Surrogate-model predictions

crystal; method; remark; result
P6/mmm LaGa2(0001) on R-3m HgIn(01-12); ML-predicted r2SCAN+rVV10; -; separation work 2.06 J/m²
Ir(001) on NaTaO3(010) (orthorhombic perovskite structure); ML-predicted r2SCAN+rVV10; this method failed a lab check: a work of adhesion's change between two substrates; ideal work of separation (W_sep) 0.96 J/m²
Cd(0001) deposited on hexagonal MoTe2(0001); ML-predicted r2SCAN+rVV10; this method failed a lab check: work of separation; separation work 0.5 J/m²
NbGe2(0001) deposited on YPd3(111); ML-predicted r2SCAN+rVV10; -; separation work 3.09 J/m²